Values estimated by a neural network for real and hypothetical materials (not calculations).

amorphous Si96Sr4 oxide / ML-r2SCAN (remark: a learned potential made the glass) / predicted gap with tail states: 4.79 eV
amorphous Si66Mg23Sr11 oxide / ML-HSE06 (remark: a learned potential made the glass) / predicted gap with tail states: 5.50 eV
amorphous As23Sb24Ge24Te29 / ML-HSE06 (remark: a learned potential made the glass) / predicted gap without tail states: 1.27 eV
melt-quenched amorphous SiYTaOx (Si:Y:Ta = 36:33:31) / ML-r2SCAN (remark: a learned potential made the glass) / predicted gap with tail states: 4.05 eV